# Surrogate-model predictions for possibly hypothetical materials (not calculations)

Mo2MnN(0001) surface (R-3m, #166) by ML-RPBE → OH adsorption energy using the revised PBE functional of Hammer, Hansen and Nørskov -0.7 eV
Li2Al6Co6Ni2O21 (Pbca, #61), V(O)^{0} center, O-rich by ML-r²SCAN → ΔE_f 4.4 eV
K6NaInHg9Te13(111) surface (Pna2_1, #33) by ML-r2SCAN+rVV10 → surface formation energy 0.3 J/m²
Ba2Mg2SiPo3O12(101) surface (P2_1, #4), from the bulk band edges by ML-r²SCAN → valence band maximum below the vacuum level 5.9 eV
Pd2Bi3 (R-3c) by ML-r2SCAN+rVV10 → estimated band gap E_g 0.0 eV
Tl2MoCl6 (C2/m, #12) by ML-r2SCAN+U+rVV10 → hole effective mass 2.0 m0
CsLiGa2Cl8 (C2) by ML-HSE06 → estimated band gap E_g 6.1 eV
SrTiSnO5 (P-1, #2), O(i) center, in the growth that favours it most by ML-r2SCAN with HSE06 band edges (remark: further charges may be stable) → ΔH_f (E_F = E_VBM + E_g/2) 2.3 eV
fcc Cu(110)/trigonal CaMg2Sb2(0001) stack, coincidence cell 2 by ML-r2SCAN+rVV10 with HSE06 band edges (remark: this method failed a lab check) → Φ_Bn 0.5 eV
BaCaMgSbAs (Cmc2_1, #36) by ML-r2SCAN+rVV10 → hole effective mass 0.5 m0
YGa2(10-11) surface (P6/mmm, #191) by ML-r²SCAN → work function φ 4.1 eV
SrAgAsO4 (Cmcm, #63) by ML-r²SCAN → hole effective mass 2.0 m0